Estimates, from a fitted model

ML-estimated thermal conductivity κ [W/mK]:
Eu2MgSb2, 1.2
Pr2Al2V6Sn2O25, 3.1
LiY0.23Lu0.77F4, 3.8
InSiS3, 1.6
K0.98Rb0.02F, 5.0
Ba0.9Sr0.1F2, 3.6
Ce3Eu2H9O12, 2.6
Dy3Sb0.2Nb0.8O7, 1.0
Al2SiS5, 3.0
Sr3PbCuO6, 1.6
Ba2Cu4Se3, 0.72
Mg0.26Cd0.74Te, 2.2
TaFe3GaRh, 8
VAg3Se4, 0.75
Rb2ZnF4, 1.8
SrCu(AsO4)F, 2.2
Cs2CuGa2Te5, 0.73
Ba3Pr2Se5H2 (space group No. 139), 1.1
Hf2O7Sc2, 2.2
Sn3N, 14
Ba2SiS2Se2, 0.9
Ca0.9677Sr0.0403Mg0.984Fe0.005Mn0.003C2O6, 5.3
NdSbRh, 7.3
ZnSnP1.62As0.38, 3.6